Surrogate-model predictions

formula; symmetry; case; method; remark; result
α-quartz SiO2; P3221; vacancy of Si next to interstitial Na; ML-estimated HSE06; shallow levels aren't counted; transition level above valence band (+1/0) 2.14 eV
ordered Hf0.5Zr0.5O2; Pc, no. 7; Te-N pair (Te_O–N_i), compositionally ordered alloy; ML-HSE06; shallow levels aren't counted; transition level above valence band (+4/+3) 1.24 eV
diamond cubic Si; Fd-3m, no. 227; Co-Na pair (Co_i–Na_i); estimated HSE06; shallow levels aren't counted; transition level above valence band (+1/0) 1.02 eV
tungstenite (WS2); P6_3/mmc, no. 194; Cl-vacancy pair (Cl_S–V_S); ML-HSE06; shallow levels aren't counted; transition level above valence band (+1/0) 0.49 eV
2H-MoS2; P63/mmc; Cl on S's site next to interstitial Cr; estimated HSE06; shallow levels aren't counted; transition level above valence band (+2/+1) 0.39 eV
zinc-blende GaAs; -; Hf-vacancy pair (Hf_Ga–V_As); ML-HSE06; shallow levels aren't counted; transition level above valence band (0/-1) 1.09 eV
theta-Al2O3; -; C-H pair (C_i–H_i); ML-estimated HSE06; shallow levels aren't counted; transition level above valence band (+1/0) 3.62 eV
zinc-blende SiGe; F-43m; Pt on Ge's site next to S on Ge's site, an ordered alloy; ML-HSE06; shallow levels aren't counted; transition level above valence band (0/-1) 1 eV
3C-SiC; -; As-S pair (As_Si–S_Si); ML-predicted HSE06; shallow levels aren't counted; transition level above valence band (+1/0) 2.23 eV
polar orthorhombic HfO2; Pca2_1, no. 29; Sn-vacancy pair (Sn_Hf–V_Hf); ML-predicted HSE06; shallow levels aren't counted; transition level above valence band (-4/-6) 5.18 eV
rutile (TiO2); -; C-W pair (C_Ti–W_Ti); ML-estimated HSE06; shallow levels aren't counted; transition level above valence band (+3/+2) 0.35 eV
Si2N2O; Cmc2_1, no. 36; Na-O pair (Na_Si–O_i); ML-HSE06; shallow levels aren't counted; transition level above valence band (-1/-2) 2.62 eV
wurtzite BeO; P6_3mc, no. 186; Sb-vacancy pair (Sb_Be–V_Be); ML-estimated HSE06; shallow levels aren't counted; transition level above valence band (+3/+2) 0.13 eV
beta-Ga2O3; -; As-As pair (As_Ga–As_O); estimated HSE06; shallow levels aren't counted; transition level above valence band (+5/+3) 1.12 eV
BN; F-43m; Ag on B's site next to Sn on B's site; ML-estimated HSE06; shallow levels aren't counted; transition level above valence band (+1/0) 1.06 eV
HfSiO4; I41/amd; Ga on Si's site next to In on Hf's site; ML-estimated HSE06; shallow levels aren't counted; transition level above valence band (-1/-2) 1.33 eV
wurtzite AlN; -; As-Sc pair (As_N–Sc_Al); ML-predicted HSE06; shallow levels aren't counted; transition level above valence band (+1/0) 1.46 eV
wurtzite GaN; P6_3mc, no. 186; Ag-Li pair (Ag_Ga–Li_i); ML-estimated HSE06; shallow levels aren't counted; transition level above valence band (0/-1) 1.03 eV
rutile SnO2; -; Cl-N pair (Cl_i–N_i); ML-HSE06; shallow levels aren't counted; transition level above valence band (+4/+3) 0.16 eV
cubic Y2O3; -; F-Li pair (F_O–Li_i); surrogate HSE06; shallow levels aren't counted; transition level above valence band (+2/0) 4.62 eV
zinc-blende InP; -; Se-Cr pair (Se_P–Cr_i); estimated HSE06; shallow levels aren't counted; transition level above valence band (+2/+1) 0.63 eV
tetragonal SrTiO3; I4/mcm; La on Sr's site next to N on O's site; estimated HSE06; shallow levels aren't counted; transition level above valence band (+3/0) 1.56 eV